Approximate values from a learned model for possibly hypothetical materials

Calculations on As2S3 (No. 12) with ML-GW (G₀W₀@r2SCAN) yield a predicted band gap of 1.64 eV.
With ML-DFT-PBEsol, we obtain for AsNi8V2 (No. 12) a bulk modulus of 228 GPa.